1. 6H-perovskite Ru<sub>2</sub>DyBa<sub>3</sub>O<sub>9</sub>: ML-r²SCAN and PBEsol+U ε(0) 28.3
2. C<sub>21</sub>H<sub>16</sub>O<sub>3</sub> (No. 4): ML-r²SCAN and r²SCAN+rVV10 ε(0) 3.89
3. YHF<sub>2</sub> (No. 225): ML-DFT (r2SCAN) ε(0) 10.4
4. Na6LaSb3 (R-3m): ML-r²SCAN and r²SCAN+rVV10 ε(0) 22.9
5. FeBa<sub>6</sub>O<sub>12</sub> (No. 2): ML-r²SCAN and HSE06 ε(0) 19.3
6. rubidium metaborate (No. 167): ML-DFT (r2SCAN) ε(0) 5.78
7. Ba2Bi2O5 (P21/m): ML-DFT (r2SCAN) ε(0) 14.1
8. Zr<sub>2</sub>CuO<sub>5</sub> (No. 63): ML-hybrid DFT (HSE06) ε(0) 15.3
9. FeTiZr<sub>3</sub>Tm<sub>3</sub>O<sub>14</sub> (No. 2): ML-DFT (r2SCAN) ε(0) 31.3
10. orthorhombic Mg7U8ZnS32 (No. 57): ML-DFT (r2SCAN) ε(0) 18.4
11. TiZr<sub>2</sub>S<sub>6</sub> (No. 12): ML-r²SCAN and r²SCAN+rVV10 ε(0) 80
12. orthorhombic PdTb2BaO5 (Pnma): ML-DFT (r2SCAN) ε(0) 22.4